Surrogate-model predictions

| Compound | Symmetry | Case | Method | Remark | Result |
|---|---|---|---|---|---|
| diamond (C) | - | Cu_i defect paired with Be on the C sublattice at nearest-neighbour distance | ML-predicted HSE06 | shallow levels aren't counted | E(+1/0) − E_VBM 0.56 eV |
| monoclinic ZrO2 | - | nearest-neighbour configuration of substitutional Mg on the Zr site and a single In atom replacing Zr | ML-HSE06 | - | binding energy, neutral complex from neutral partners 0.89 eV |
| 4H-SiC | - | B on Si's site next to Mg on Si's site | estimated HSE06 | - | binding energy (positive if they attract) (B_Si(-1) + Mg_Si(+1) → B_Si–Mg_Si(0)) 0.87 eV |
| β-Ga2O3 | C2/m | nearest-neighbor pair of an extra, interstitial N atom and Ca on the Ga site | ML-HSE06 | - | reaction energy gain for Ca_Ga(-1) + N_i(+2) → Ca_Ga–N_i(+1) 1.13 eV |
| wurtzite GaN | - | germanium atom occupying a gallium site next to hafnium substituting for gallium | surrogate HSE06 | - | binding energy (positive if they attract) (Ge_Ga(+1) + Hf_Ga(+1) + 2 e⁻ → Ge_Ga–Hf_Ga(0)) -0.43 eV |
| TiO2 | P42/mnm | -2 state of the Ni_Ti-V_Ti pair, rutile | ML-predicted r2SCAN | - | activation energy for migration 1.9 eV |
| Ge | - | interstitial Cl atom with charge -1, diamond-cubic | ML-estimated HSE06 | - | migration barrier 1.23 eV |
| h-BN | P63/mmc | extra Li atom between lattice sites in the first coordination shell of the La_B substitutional defect | estimated HSE06 | - | binding energy associated with La_B(0) + Li_i(0) → La_B–Li_i(0) 2.27 eV |
| alpha-Al2O3 | R-3c | B on Al's site next to Sb on Al's site | estimated HSE06 | - | energy gain upon B_Al(0) + Sb_Al(+2) → B_Al–Sb_Al(+2) 0.68 eV |
| c-silicon | - | defect pair of a substitutional Pt atom and vanadium in an interstitial position | ML-estimated DFT-HSE06 | - | binding energy (positive if they attract) (Pt_Si(0) + vanadium_i(+1) → Pt_Si–vanadium_i(+1)) 1.24 eV |
| zinc-blende CdTe | - | interstitial H next to the N_i defect | ML-estimated HSE06 | - | binding energy of the neutral pair 2.27 eV |
| monoclinic HfO2 | P21/c | N on the O sublattice adjacent to a single Hf vacancy | ML-predicted HSE06 | - | complex binding energy, N_O(-1) + v_Hf(-2) → N_O–v_Hf(-3) 1.37 eV |